Properties predicted by machine learning for known or invented materials.

We ran ML-r2SCAN on a-Ni0.72Ti0.11Nb0.05B0.12 (remark: a learned potential made the glass) and found that its formation energy E_f is -0.20 eV per atom.
We ran ML-r²SCAN+rVV10 on amorphous C82Y18 oxide (remark: a learned potential made the glass) and found that its formation energy E_f is -2.50 eV per atom.
We ran ML-r2SCAN on amorphous Ni75Nb25 (remark: a learned potential made the glass) and found that its formation energy E_f is -0.10 eV per atom.
We ran ML-r²SCAN+rVV10 on non-crystalline Sn0.17Si0.31Se0.4S0.12 (remark: a learned potential made the glass) and found that its formation energy E_f is -0.32 eV per atom.
When non-crystalline Si0.49Al0.21Ti0.21Ge0.09O1.895 is calculated with ML-r²SCAN+rVV10 (remark: a learned potential made the glass), the formation energy E_f is -2.95 eV per atom.
When non-crystalline silicon zirconium aluminum oxynitride (Zr/(Si+Zr+Al) = 0.15, Al/(Si+Zr+Al) = 0.12, N/(N+O) = 0.4) is calculated with ML-r²SCAN+rVV10 (remark: a learned potential made the glass), the formation energy E_f is -2.24 eV per atom.
When non-crystalline B0.67Ge0.21Si0.12O1.665 is calculated with ML-r²SCAN+rVV10 (remark: a learned potential made the glass), the formation energy E_f is -2.39 eV per atom.
When non-crystalline Al0.46Sn0.35Zn0.19O1.58 is calculated with ML-r²SCAN+rVV10 (remark: a learned potential made the glass), the formation energy E_f is -2.36 eV per atom.
When a-Co0.78Ni0.05Cr0.04B0.13 is calculated with ML-r2SCAN (remark: a learned potential made the glass), the formation energy E_f is 0.09 eV per atom.
When non-crystalline aluminum tantalum zirconium oxynitride (Ta/(Al+Ta+Zr) = 0.43, Zr/(Al+Ta+Zr) = 0.13, N/(N+O) = 0.17) is calculated with ML-r²SCAN+rVV10 (remark: a learned potential made the glass), the formation energy E_f is -2.85 eV per atom.
We ran ML-r²SCAN+rVV10 on amorphous Sb46Mg10Te24Se20 (remark: a learned potential made the glass) and found that its formation energy E_f is -0.19 eV per atom.
When amorphous Ta88Hf8Ba4 oxide is calculated with ML-r²SCAN+rVV10 (remark: a learned potential made the glass), the formation energy E_f is -3.10 eV per atom.
When non-crystalline Zn0.36Sn0.25Mg0.21In0.18O1.34 is calculated with ML-r²SCAN+rVV10 (remark: a learned potential made the glass), the formation energy E_f is -1.91 eV per atom.
We ran ML-r²SCAN+rVV10 on amorphous Ti45Hf45Fe10 oxide (remark: a learned potential made the glass) and found that its formation energy E_f is -3.40 eV per atom.
When non-crystalline Ti0.68Hf0.17La0.15O1.925 is calculated with ML-r²SCAN+rVV10 (remark: a learned potential made the glass), the formation energy E_f is -3.48 eV per atom.
We ran ML-r²SCAN+rVV10 on amorphous W23S77 (remark: a learned potential made the glass) and found that its formation energy E_f is -0.41 eV per atom.
When non-crystalline Nb0.38Ta0.29Ti0.23Ga0.1O2.285 is calculated with ML-r²SCAN+rVV10 (remark: a learned potential made the glass), the formation energy E_f is -2.92 eV per atom.
When amorphous Fe53P30Mg7Mo10 is calculated with ML-r2SCAN (remark: a learned potential made the glass), the formation energy E_f is -0.18 eV per atom.
We ran ML-r²SCAN+rVV10 on non-crystalline Sr0.89Ge0.09Hf0.02O1.11 (remark: a learned potential made the glass) and found that its formation energy E_f is -2.89 eV per atom.
When amorphous Zr66Al34 oxynitride with 11% N is calculated with ML-r²SCAN+rVV10 (remark: a learned potential made the glass), the formation energy E_f is -3.28 eV per atom.
When non-crystalline Sb0.56Se0.23S0.21 is calculated with ML-r²SCAN+rVV10 (remark: a learned potential made the glass), the formation energy E_f is -0.09 eV per atom.
When amorphous Hf44Si38Y12Zr6 oxide is calculated with ML-r²SCAN+rVV10 (remark: a learned potential made the glass), the formation energy E_f is -3.43 eV per atom.
We ran ML-r²SCAN+rVV10 on a-Sn0.59Ga0.41 (remark: a learned potential made the glass) and found that its formation energy E_f is 0.15 eV per atom.
When non-crystalline Ge0.18Si0.08Sb0.05Te0.69 is calculated with ML-r²SCAN+rVV10 (remark: a learned potential made the glass), the formation energy E_f is 0.05 eV per atom.
We ran ML-r²SCAN+rVV10 on amorphous Bi62Sn38 oxide (remark: a learned potential made the glass) and found that its formation energy E_f is -1.53 eV per atom.
We ran ML-r²SCAN+rVV10 on non-crystalline Sn0.09Sb0.11Se0.8 (remark: a learned potential made the glass) and found that its formation energy E_f is -0.08 eV per atom.
We ran ML-r²SCAN+rVV10 on non-crystalline Cr0.42Si0.11C0.32N0.15 (ρ = 2.586 g/cm³) (remark: a learned potential made the glass) and found that its formation energy E_f is 0.15 eV per atom.
When non-crystalline Ge0.22As0.29P0.11Te0.38 is calculated with ML-r²SCAN+rVV10 (remark: a learned potential made the glass), the formation energy E_f is 0.10 eV per atom.
When amorphous As39Se30Te31 is calculated with ML-r²SCAN+rVV10 (remark: a learned potential made the glass), the formation energy E_f is 0.05 eV per atom.
When non-crystalline In0.1Nb0.08Sb0.09S0.73 is calculated with ML-r²SCAN+rVV10 (remark: a learned potential made the glass), the formation energy E_f is -0.30 eV per atom.
We ran ML-r²SCAN+rVV10 on non-crystalline Hf0.34Ta0.34Ge0.32O2.17 (remark: a learned potential made the glass) and found that its formation energy E_f is -2.83 eV per atom.
When amorphous S35W28Ge20Hf17 oxide is calculated with ML-r²SCAN+rVV10 (remark: a learned potential made the glass), the formation energy E_f is -2.23 eV per atom.